Estimates from a network trained on simulations for known or invented materials (not calculations).

When a monoclinic Sr2PrAs3(1 3 1) slab (No. 12) is calculated with ML-r2SCAN (remark: 4f levels left out), the ionisation energy is 3.60 eV.
When the (0001) surface of SiS2 (P-3m1) is calculated with ML-r2SCAN, the ionisation energy is 6.76 eV.
When a triclinic BiMo2Se4(0 0 1) slab (No. 2) is calculated with ML-r²SCAN+rVV10, the ionisation energy is 4.65 eV.
When a monoclinic C12H8Cl2N2Pb(1 5 -1) slab (No. 15) is calculated with ML-r²SCAN+rVV10, the ionisation energy is 5.89 eV.
When the (112) surface of Cs4AsS5 (C2/m) is calculated with ML-r²SCAN+rVV10, the ionisation energy is 3.72 eV.
When a tetragonal MgGeSb2(2 1 1) slab (No. 122) is calculated with ML-r²SCAN+rVV10, the ionisation energy is 4.83 eV.
We ran ML-r²SCAN+rVV10 on a rhombohedral Na3SbTeSe3(0001) slab (No. 160) and found that its ionisation energy is 4.70 eV.
When a monoclinic CsTiP2S8(1 1 0) slab (No. 9) is calculated with ML-r²SCAN+rVV10, the ionisation energy is 5.39 eV.
We ran ML-r²SCAN+rVV10 on a tetragonal GeSiS4(2 1 0) slab (No. 82) and found that its ionisation energy is 6.25 eV.
When an orthorhombic KCoO2(1 0 0) slab (No. 33) is calculated with ML-r2SCAN, the ionisation energy is 3.36 eV.
We ran ML-r2SCAN on an orthorhombic CuAlSeS(0 0 1) slab (No. 24) and found that its ionisation energy is 5.51 eV.
When the (210) surface of Ca9Al2ZnGa6SiN16 (P2/c) is calculated with ML-r2SCAN, the ionisation energy is 3.52 eV.